| Formula | Method | Remark | Work of separation [J m-2] |
|---|---|---|---|
| Mo$_2$C(010) on a KI(100) substrate | ML-r2SCAN+rVV10 | this method failed a lab check | 0.72 |